Surrogate-model predictions

The tellurium–magnesium complex (Te_{S}–Mg_{Mo}) in molybdenite (MoS2) in P63/mmc was studied in ML-estimated HSE06, where its E_bind for Fermi energy at the valence band edge (isolated defects minus complex) equals 0.87 eV.
Interstitial gold diffusion in rutile TiO2 (doubly positive) was studied in estimated r2SCAN, where its migration barrier equals 0.7 eV.